ML-r2SCAN+rVV10, from the Fermi surface gives Pd₃Hg (space group Im3̄m) a ⟨ħω_p⟩ of 5.70 eV. ML-r²SCAN gives Au₂La₄O₉ (space group Pbcn) an electronic contribution to the dielectric constant from r2SCAN of 4.92. ML-r²SCAN predicts that Co₃Ti₂Sn (space group P3) has a formation energy per atom of -0.32 eV atom⁻¹. ML-PBEsol + SOC gives In₃Te₄ (space group R3̄m) an electron-phonon resistivity at 300 K of 55 μΩ·cm. ML-r²SCAN predicts that the (100) surface plane of Ta₅Hf₄CaC₄N₄ (space group C2/m) has a r²SCAN adsorption energy of Cl of -2.85 eV. ML-r²SCAN predicts that Ba2CuGe2O7 (space group P-421m) (remark: without LO-TO splitting) has a maximum zone-center phonon frequency (no LO-TO splitting) of 825 1/cm. ML-r²SCAN gives O-terminated diamond (110) contacted by NbB an interface energy of -1.78 J/m^2. ML-GGA-PBEsol gives La₂C₃ (space group I4̄3d) a formation energy per atom of -0.26 eV atom⁻¹. ML-DD-r2SCANH with spin-orbit coupling predicts that SrBiTe2F (space group P-1) has an estimated energy band gap of 0.80 eV. ML-r²SCAN gives the interchange of one Fe atom and one Mo atom in MoFeO₄F (space group P2₁/c) (charge: 0) a total energy change on exchanging the positions of two nearby atoms of 3.42 eV. ML-HSE predicts that Cd₂Hf₅Ca₃Te₆S₉ (space group Pnma) has an ε∞ of 7.58. ML-HSE gives the point defect Al_Zn in Zn₃YN₃ (space group P6₃/mmc) (remark: further charges may be stable) an E(1+/0) - E_VBM of 1.85 eV. ML-r²SCAN gives the (102) surface plane of Pd₂Ni₅Fe (space group I4/mmm) a surface energy γ of 2.10 J/m^2. ML-HSE predicts that Mn2ZrSe6 (space group P-3m1) has an estimated energy band gap of 0.00 eV. ML-r2SCAN+rVV10 predicts that amorphous Zr45Sr35Hf20 oxynitride with 16% N (remark: a learned potential made the glass) has a dens. of 5.80 g/cm³. ML-r2SCAN+rVV10 predicts that amorphous TaLaHfTeOx (Ta:La:Hf:Te = 52:27:14:7) (remark: a learned potential made the glass) has a dens. of 7.49 g/cm³. ML-r²SCAN gives InP (001) contacted by Ca₅Si₃ an interface energy of -0.84 J/m^2. ML-r2SCAN+rVV10 predicts that cubic YAg (110) on a rhombohedral NaYS₂ (0001) substrate (remark: this method failed a lab check) has a work of separation (WoS) of 0.66 J/m^2. ML-r2SCAN+rVV10 predicts that RuAl(110) on B-ended Mo2B(001) (CuAl2 structure) (remark: this method failed a lab check) has an interfacial cleavage energy of 4.54 J/m^2. ML-r2SCAN+rVV10 with HSE06 band edges gives cubic BaO (100) deposited on monoclinic NiPS₃ (001) a band offset VBM(BaO) − VBM(NiPS₃) of 1.32 eV. ML-r²SCAN gives Mo₂Cu₂NaH₃O₁₀ (space group Pc) a hole effective mass of 11.7 m0. ML-r2SCAN+U gives the (0001) surface plane of Rh₃Fe₂NaO₈ (space group R3̄m) a surface energy γ of 1.22 J/m^2. ML-r²SCAN gives Al and La on each other's sites in La3Al23Ge6N34 (space group Cmcm) (charge: 0) a total energy change on exchanging the positions of two nearby atoms of 4.64 eV. ML-HSE06 + SOC predicts that Ge0.875Sn0.125/Si0.40625Ge0.59375 on In0.25Al0.75As(001) (remark: this method failed a lab check) has a band offset CBM(Si₀.₄₀₆₂₅Ge₀.₅₉₃₇₅) − CBM(Ge₀.₈₇₅Sn₀.₁₂₅) of -0.05 eV.